Surrogate-model predictions

compound  symmetry  case  functional  remark  result
α-Al2O3  -  complex of S at the O position and F at the O position  surrogate HSE06  shallow levels aren't counted  (3+/2+) level relative to the valence band maximum 1.27 eV
diamond-cubic C  Fd-3m, no. 227  diffusion of interstitial Si, 4+ charge state  ML-estimated r2SCAN  -  migration barrier 2.77 eV
zinc-blende InP  F-43m, no. 216  diffusion of interstitial Ge, 2- charge state  ML-estimated r2SCAN  -  migration barrier 1.06 eV
2H-WS2  P6_3/mmc, no. 194  complex of Be at an interstitial site and Hf at the W position  ML-estimated HSE06  -  binding energy of the complex (energy released on pairing) for E_F = E_v + E_g/2 2.22 eV